Estimates from a network trained on simulations for materials that may not exist (not first-principles results).

[ML-r2SCAN+rVV10 with HSE06 band edges] P21/c ZrO2(11-1) grown on C2/m Lu2Si2O7(110): hole barrier from the film into the substrate = 0.54 eV